compound  space group  system  theory  remark  result
tetragonal AuNi2Zn3  P4/mmm, no. 123  -  ML-r2SCAN  -  plasma energy ħω_p 6.74 eV
amorphous Ta2O5–Al2O3–HfO2 (50.4 mol% Ta2O5, 17.6 mol% Al2O3, 31.9 mol% HfO2)  -  -  ML-r2SCAN with HSE06's shift  a learned potential made the glass; this method failed a lab check  predicted Tauc band gap 4.82 eV
amorphous Sb16Ga15S69  -  -  an ML model of a learned potential  -  density 3.40 g cm⁻³
amorphous In2O3–SnO2–HfO2 (57.5 mol% In2O3, 22 mol% SnO2, 20.5 mol% HfO2)  -  -  ML-r2SCAN+rVV10  a learned potential made the glass  formation energy relative to the pure elements -2.06 eV atom⁻¹
tetragonal B2Pd5Si  I4/mcm, no. 140  Pd vacancy (V(Pd)) diffusion, path: the easiest  ML-r2SCAN on a learned potential's paths  -  migration barrier 0.99 eV
Ge covered by a-Al0.8Nd0.2O1.5  -  -  ML-r2SCAN with hybrid band edges  a learned potential made the glass; this method failed a lab check; 4f levels left out  CBO (insulator relative to the semiconductor) 2.87 eV
In0.9375Ga0.0625As/In0.8125Al0.1875As on InP(110)  -  -  ML-HSE06 + SOC  this method failed a lab check  barrier height for electrons going from the first layer to the second layer 0.25 eV
monolayer HfSe2 on Ir(100)  -  -  ML-r2SCAN+rVV10 with HSE06 band edges  this method failed a lab check  n-type Schottky barrier 0.46 eV
orthorhombic C4H5N2SCl  Cmcm, no. 63  -  ML-r2SCAN and r2SCAN+rVV10  -  high-frequency relative permittivity 3.31
amorphous B2O3-Bi2O3 (molar ratio 63:37)  -  -  ML-r2SCAN+rVV10  a learned potential made the glass  formation energy relative to the pure elements -2.05 eV atom⁻¹
rhombohedral PtSe2 (platinum diselenide)  R-3m, no. 166  point defect H(i), at the chemical potential limit most favorable to the defect  ML-r2SCAN+rVV10 with HSE06 band edges  further charges may be stable  defect formation energy E^f for a mid-gap Fermi level 1.43 eV
tetragonal AgBS2  I-42d, no. 122  point defect Ag(i)  ML-r2SCAN with HSE06 band edges  further charges may be stable  transition level ε(0/+) measured from the VBM 2.65 eV
amorphous Ge42Sb13Te45 (at.%)  -  -  ML-r2SCAN+rVV10  a learned potential made the glass  Young's modulus E 30.0 GPa
hexagonal CuSc6Se2  P-62m, no. 189  -  ML-r2SCAN  -  shear modulus μ 44.0 GPa
Pnma SrTa2O6(100) covered by Im-3m W(110)  -  -  ML-r2SCAN+rVV10 with HSE06 band edges  this method failed a lab check  n-type Schottky barrier 0.38 eV
amorphous Al76B13Ir11 oxide  -  -  ML-r2SCAN+rVV10  a learned potential made the glass  density 3.79 g cm⁻³
monoclinic Ga4GeSe7  Pc, no. 7  -  ML-r2SCAN and r2SCAN+rVV10  -  high-frequency relative permittivity 6.82
P63/mcm Zr5Si3(10-10) on P-4m2 Si3Ge(112) [diamond structure (110)]  -  -  ML-r2SCAN+rVV10  this method failed a lab check  W_sep 3.32 J/m²
InSe monolayer/Sb(01-12)  -  -  ML-r2SCAN+rVV10 with HSE06 band edges  this method failed a lab check  n-type Schottky barrier 0.28 eV
tetragonal Au4ScZn3  P4/mmm, no. 123  -  ML-r2SCAN  -  bulk modulus B_0 125 GPa
trigonal NbO9Pb2Sr2Ta  P-3c1, no. 165  -  ML-r2SCAN+U and HSE06  -  total (electronic + ionic) dielectric constant 101
monoclinic Cu2GeSe4U  Cm, no. 8  -  ML-r2SCAN  -  predicted band-gap energy 0.25 eV
BaMn2Sn2As7P  I4mm  -  ML-r2SCAN  without LO-TO splitting  maximum zone-center phonon frequency (no LO-TO splitting) 335 1/cm
BaSrEu3Tl2Pt  I4/mmm  (105) surface  ML-r2SCAN  -  WF 2.57 eV